Estimates, from a fitted model

ML-estimated volume per atom [Å³]:
monoclinic CaH6S2O8 (space group P21/c) is 10.63
Cs4SnBr6 is 42.2
Sn4CoV4Na4N2O10 is 14.37
SiMgH10O8 is 8.36
SnCo18Sr2Ge15 is 14.03
Ni2SmB2C is 11.14
Li8NbAs5Pb is 18.52
monoclinic VSr2Br5O17 (space group P21/c) is 15.28
W3NdCs3O12 is 18.28
RbAu3S2 is 26.5
Pd3Fe4Sn13 is 19.52
orthorhombic PrK2O3 (space group Cmmm) is 18.55
ScAsSe4 is 25.2
Sm2Pd5Ga9 is 17.12
TiI4O12 is 14.64
Lu2Ge5Ru3 is 16.75
GdSi1.95B0.05Au2 is 18.15
monoclinic PrKCl4 (space group P2/c) is 28.3
Mo10H8ON6Se2 is 11.46
IrSmO4 is 12.35
CaSnH6O6 (space group P21/c) is 9.08
Dy2P3H4O12 is 11.03
BAsSr4O8 is 14.40
ReFe is 12.84